Surrogate-model predictions

ML-predicted r²SCAN+rVV10 gives P213 RhSi(110) on R-3m Th3N4(0001) (remark: this method failed a lab check: work of separation) a work of separation of 1.91 J/m².

ML-predicted r²SCAN+rVV10 gives Ta₂N(0001) on top of HfSe₃(001) (remark: this method failed a lab check: work of separation) a work of separation of 3.01 J/m².

ML-predicted r²SCAN+rVV10 predicts that CoSi₂(111) on top of Hf₂Ge(101) has a work of separation of 3.34 J/m².

ML-predicted r²SCAN+rVV10 gives Fm-3m ThSe(100) on Fm-3m CaS(100) (remark: this method failed a lab check: work of separation) a work of separation of 1.01 J/m².

ML-predicted r²SCAN+rVV10 predicts that HoHg(111) on top of NiCl₂(0001) (remark: this method failed a lab check: work of separation) has a work of separation of 1.1 J/m².

ML-predicted r²SCAN+rVV10 predicts that Pnma SrNbO3(101) on P213 PdGa(100) has a work of separation of 1.9 J/m².

ML-predicted r²SCAN+rVV10 predicts that Mg(10-10) on top of Ti(0001) has a work of separation of 2.45 J/m².

ML-predicted r²SCAN+rVV10 predicts that Pm-3m MgAg(100) on F-43m BN(100) (remark: this method failed a lab check: work of separation) has a work of separation of 2.26 J/m².